Estimates for ideal, clean interfaces

At the ML-r2SCAN+rVV10 level, a film of ZrW2(100) [Fd-3m] on ZrSi2(001) [Cmcm] shows a work of separation of 4.09 J/m2.

According to ML-r2SCAN+rVV10, Fm-3m ScAs(100) on Fm-3m Co(110) has a work of separation of 2.26 J/m2.

According to ML-r2SCAN+rVV10, Cmcm Pd3Te2(010) on Pa-3 RuS2(100) (remark: this method failed a lab check: work of separation) has a work of separation of 1.6 J/m2.

At the ML-r2SCAN+rVV10 level, diamond-structured C(001) with an AgMg(110) overlayer (remark: this method failed its lab check) shows a work of separation of 1.96 J/m2.

According to ML-r2SCAN+rVV10, a film of ScAuSn(110) [F-43m] on AgInSe2(101) [I-42d] has a work of separation of 1.33 J/m2.

At the ML-r2SCAN+rVV10 level, a film of Ni3N(10-11) [P6_322] on CdAs2(110) [I4_122] (remark: this method failed a lab check: work of separation) shows a work of separation of 2.75 J/m2.

According to ML-r2SCAN+rVV10, a film of Ti6Ge5(010) [Ibam] on Ir3Si(001) [I4/mcm] has a work of separation of 4.67 J/m2.

According to ML-r2SCAN+rVV10, a film of Ti3Se4(11-20) [P6_3/m] on ZrSiS(001) [P4/nmm] has a work of separation of 0.53 J/m2.

According to ML-r2SCAN+rVV10, TiN(110) with a CuZn(110) overlayer (remark: this method has passed no lab check, and failed one on pairs that react) has a work of separation of 2.82 J/m2.

At the ML-r2SCAN+rVV10 level, a film of YAlO3(001) [Pnma] on GaS(0001) [P6_3/mmc] shows a work of separation of 0.32 J/m2.

At the ML-r2SCAN+rVV10 level, a film of YSe(100) [Fm-3m] on AgAlSe2(110) [I-42d] (remark: this method failed a lab check: work of separation) shows a work of separation of 0.9 J/m2.

According to ML-r2SCAN+rVV10, a film of TaNi2(110) [I4/mmm] on PrB6(111) [Pm-3m] has a work of separation of 3.14 J/m2.

At the ML-r2SCAN+rVV10 level, Ti2N(110) with a Rh(111) overlayer (remark: this method has passed no lab check, and failed one on pairs that react) shows a work of separation of 4.57 J/m2.

According to ML-r2SCAN+rVV10, a film of CdSiAs2(101) [I-42d] on CsBr(100) [Pm-3m] has a work of separation of 0.36 J/m2.

According to ML-r2SCAN+rVV10, a film of V3Sb(110) [Pm-3n] on Ni2Ge(100) [Pnma] has a work of separation of 4.5 J/m2.

At the ML-r2SCAN+rVV10 level, Pbcn BiVO4(010) on 4H SiC(11-20) shows a work of separation of 2.89 J/m2.